Estimates from a network trained on simulations.

crystal & space group & system & theory & remark & result \\
\hline
In2Ga4Se6S3 & P1, No. 1 & - & ML-r2SCAN+rVV10 & - & average lattice thermal conductivity κL at 300 K without isotope scattering (Boltzmann transport equation, r2SCAN) 4.3 W/mK \\
SrNb4N4(110) surface & I4/m, No. 87 & - & ML-DFT (r2SCAN) & - & WF 2.02 eV \\
NaSbO3/CaxPb1−xSnO3 (x = 0.5), coherently strained to (001)-oriented KTaO3 & - & - & an ML model of a dielectric-dependent hybrid + spin-orbit coupling & this method failed a lab check & CBO (second layer relative to the first layer) 1.92 eV \\
TbAs (100) [Fm-3m]/SnO2 (110) [P4_2/mnm] & - & - & ML-r2SCAN+rVV10 with HSE06 band edges & this method failed a lab check; 4f levels left out & n-type barrier height -0.36 eV \\
K3VO3S & P2_1/m, No. 11 & Mo at the vanadium position, optimal growth conditions for forming the defect & ML-r2SCAN with HSE06 band edges & further charges may be stable & formation energy with the Fermi level at midgap -0.22 eV \\
Sc6Nb2Te3Pd3W2 & Amm2, No. 38 & - & ML-r2SCAN+rVV10 & - & formation enthalpy -0.65 eV atom⁻¹ \\
Cs2PdO2 & Immm, No. 71 & neutral vacant O site, O-rich regime & ML-DFT (r2SCAN) & - & formation enthalpy 3.18 eV \\
Al0.6875Ga0.3125Sb/In0.875Ga0.125As on AlSb(110) & - & - & ML-HSE06 + spin-orbit coupling & this method failed a lab check & VBO (first layer relative to the second layer) 0.22 eV \\
GaSb3Se3S3 & Cm & (010) surface & ML-r2SCAN+rVV10 & - & surface energy γ 0.41 J/m2 \\
Mg3Zr gate electrode on a-HfO2 & - & - & ML-DFT (r2SCAN) & a learned potential made the glass; this method failed a lab check & effective work function 3.28 eV \\
Nd2SO6 & I4_1/acd, No. 142 & - & ML-DFT (r2SCAN) & without LO-TO splitting & highest optical phonon frequency at Γ 1090 cm⁻¹ \\
In3NTe2 & P-3m1, No. 164 & - & ML-r2SCAN+rVV10 & - & shear modulus G 24.3 GPa \\
Tl2IrO6 & P4_2/mnm, No. 136 & - & ML-r2SCAN+U & - & electron effective mass 0.98 m_e \\
ErPt3 on 6H-SiC(000-1) & - & - & ML-r2SCAN with HSE06 band edges & this method failed a lab check; 4f levels left out & n-type barrier height 0.96 eV \\
non-crystalline Al0.56Sc0.31Si0.13O0.626N0.626 & - & - & ML-r2SCAN+rVV10 & a learned potential made the glass & modulus of elasticity 169 GPa \\
molybdenum (Mo) & Im-3m, No. 229 & dilute solid solution of scandium & ML-DFT (r2SCAN) & - & enthalpy of dissolution of the solute from its elemental form -0.13 eV \\